Surrogate-model predictions

* m-HfO2, Be substituting for Hf complexed with Al substituting for Hf: ML-HSE06 association energy for (Al_Hf-Be_Hf)^{×} formed from Al_Hf^{×} + Be_Hf^{×} (isolated defects minus complex) 1.5 eV
* 4H-SiC (space group P63mc), Sn on C's site next to interstitial O: ML-estimated HSE06 (remark: shallow levels aren't counted) (+/0) charge transition level above the VBM 1.07 eV